Estimates from a network trained on simulations for materials that may not exist

With ML-r2SCAN+U, with HSE06's ε∞, we obtain for rhombohedral BaFe<sub>4</sub>MgNa<sub>6</sub>O<sub>24</sub>P<sub>6</sub> [R-3] a static k value of 11.